Estimates, from a fitted model

Each compound, then its ML-estimated direct band gap [electronvolts]
Cr₂S₄Se₂WZn, 1.22
AgCrEuS₃, 1.37
Na₄O₅Si₂, 6.23
TiSnRh, 0.81
LaNI3, 2.76
PrS₆Y₃, 2.10
CaCsPSe₄, 2.73
Cs2AgBi(IF2)2, 3.36
Cs2Ga2B2S7, 3.82
Ga4SiC4, 2.60
C0.0013Si0.0247Ge0.966Sn0.008, 0.85
Ga₀.₀₀₁MoS₁.₉₉₉, 1.89
Eu₀.₉Ca₀.₁O (Fm-3m), 1.17
Bi₂H₁₈Hf₃I₉N₃, 1.93
SrHoCuS₀.₀₃Se₂.₉₇, 2.24
Ca₀.₅₃Sr₀.₄₇TiO₃, 3.92
B₃CrRb₁₀S₉Te₂, 2.42
Au₂Cl₉Na₃, 2.98
AlH₅C₅Cl₃N, 4.82
AgBr₂INa₂, 3.92
GeS₀.₄Se₀.₆, 1.33
BaBi2O4, 3.25
CuO₈SbW₂, 1.65
Na₂S₃Sb₂Te, 1.45